# Neural-network predictions for real and hypothetical materials (not simulated directly)

NaWO2(AsO4) (Pna2_1, orthorhombic) | ML-r²SCAN | tensile modulus: 103 GPa
Fe2IrB2 (P4/mbm, tetragonal) | ML-r²SCAN | tensile modulus: 327 GPa
HoCdCu3NiO7 (P-1, triclinic) | ML-r2SCAN+U | tensile modulus: 141 GPa
In5AlTe2 (I4/mmm, tetragonal) | ML-PBEsol | tensile modulus: 38.7 GPa
Zr2VIr3 (Pmmm, orthorhombic) | ML-r²SCAN | tensile modulus: 246 GPa
Ti2Nb2GaCuPd2 (C2, monoclinic) | ML-r²SCAN | tensile modulus: 134 GPa
K4La3CeS8 (R-3m, rhombohedral) | ML-r2SCAN+rVV10 | tensile modulus: 63 GPa
RbMg4Be6O15 (Im-3m, cubic) | ML-r2SCAN+U | tensile modulus: 150 GPa
Co3Si5 (R-3m, rhombohedral) | ML-r²SCAN | tensile modulus: 258 GPa
Ta2Sb2S7 (Imm2, orthorhombic) | ML-r2SCAN+rVV10 | tensile modulus: 55 GPa
KAl3Si2F18 (P3m1, trigonal) | ML-r²SCAN | tensile modulus: 55 GPa
Mg5Sn3 (Im-3m, cubic) | ML-r²SCAN | tensile modulus: 36.7 GPa